Estimates for ideal, clean interfaces

| crystal | functional | remark | work of separation [J/m²] |
|---|---|---|---|
| ScRh₃(110)/LiI(100) | estimated r2SCAN+rVV10 | this method failed a lab check: work of separation | 1.03 |
| P63/mmc Hf(0001) on I41/amd Sn(101) | estimated r2SCAN+rVV10 | - | 2.96 |